Values estimated by a neural network for real and hypothetical materials.

Task: estimate the ML-DFT-r2SCAN result for Ni6ZnSb (P4/mmm).
Answer: solar absorptance of an opaque sample 33.1 %

Q: What does ML-DFT-r2SCAN give for Re$_{3}$Ni (#221)?
A: The solar absorptance of an opaque sample is 31.2 %.

Task: estimate the ML-DFT-r2SCAN result for Sc$_{5}$Ni$_{3}$ (#140).
Answer: solar absorptance of an opaque sample 41.8 %

Task: estimate the ML-DFT-r2SCAN result for As$_{5}$Cu$_{2}$Al (#55).
Answer: solar absorptance of an opaque sample 47.1 %

Task: estimate the ML-DFT-r2SCAN result for La$_{2}$NiPdC (#123).
Answer: solar absorptance of an opaque sample 47.5 %

Q: What does ML-DFT-r2SCAN give for CoPtGe2 (Pmn21)?
A: The solar absorptance of an opaque sample is 48.6 %.

Task: estimate the ML-DFT-r2SCAN result for PaUTi (#52).
Answer: solar absorptance of an opaque sample 31.4 %

Q: What does ML-DFT-r2SCAN give for Ca$_{7}$S$_{3}$ (#12)?
A: The solar absorptance of an opaque sample is 49.2 %.

Task: estimate the ML-DFT-r2SCAN result for Pt$_{8}$Zn$_{2}$Sn (#12).
Answer: solar absorptance of an opaque sample 35.1 %

Task: estimate the ML-DFT-r2SCAN result for Sc$_{4}$V$_{18}$CoSi$_{8}$Mo$_{2}$ (#194).
Answer: solar absorptance of an opaque sample 39.7 %

Task: estimate the ML-DFT-r2SCAN result for CuAu5Zr4 (Immm).
Answer: solar absorptance of an opaque sample 40.2 %

Task: estimate the ML-DFT-r2SCAN result for ScTi$_{7}$Fe$_{3}$Pt$_{9}$ (#10).
Answer: solar absorptance of an opaque sample 41.0 %

Q: What does ML-r2SCAN+U+rVV10 give for Rb$_{2}$Cu$_{2}$Cl$_{5}$ (#46)?
A: The solar absorptance of an opaque sample is 84.5 %.

Task: estimate the ML-DFT-r2SCAN result for La$_{4}$YCu$_{3}$ (#123).
Answer: solar absorptance of an opaque sample 38.6 %

Q: What does ML-DFT-r2SCAN give for SrAu$_{2}$Al$_{10}$ (#69)?
A: The solar absorptance of an opaque sample is 22.6 %.

Q: What does ML-DFT-r2SCAN give for CaLaPd$_{6}$ (#187)?
A: The solar absorptance of an opaque sample is 49.9 %.